MoN/6H-SiC(0001) interface | ML-r2SCAN with HSE06 band edges (remark: this method failed a lab check) | electron barrier 1.12 eV
BePd on Si(110), with segregated In | ML-r2SCAN with HSE06 band edges (remark: this method failed a lab check) | electron barrier 0.56 eV
Ta2B/AlN(0001) interface | ML-r2SCAN with HSE06 band edges (remark: this method failed a lab check) | electron barrier 2.55 eV
LaGe/AlGaN2(000-1) interface | ML-r2SCAN with HSE06 band edges (remark: this method failed a lab check) | electron barrier 2.16 eV
Tm/α-Ga2O3(11-20) interface | ML-r2SCAN with HSE06 band edges (remark: this method failed a lab check; 4f levels left out) | electron barrier 0.26 eV
Co2Si/Si(111) interface, with segregated H | ML-r2SCAN with HSE06 band edges (remark: this method failed a lab check) | electron barrier 0.54 eV
ZrRh3/AlGaAs2(110) interface | ML-r2SCAN with HSE06 band edges (remark: this method failed a lab check) | electron barrier 0.82 eV
ScH2 on ZnO(000-1) | ML-r2SCAN with HSE06 band edges (remark: this method failed a lab check) | electron barrier 0.07 eV